Ag2InAlTe4 (I-4) by ML-DFT-r2SCAN -> direction-averaged phonon thermal conductivity of the isotopically pure crystal at 300 K from the Boltzmann transport equation with r2SCAN 1.60 W/(m K)
CuAg2Te5O15 (Pnma) by ML-DFT-r2SCAN -> bulk modulus B 94 GPa
rhombohedral Sr3Ti12V2In6 (R-3m) by ML-DFT-r2SCAN -> plasma energy ħω_p (r2SCAN) 1.37 eV
a-In13Si18Te69 by ML-r2SCAN with HSE06's shift (remark: a learned potential made the glass; this method failed a lab check) -> estimated E_g (Tauc) 0.98 eV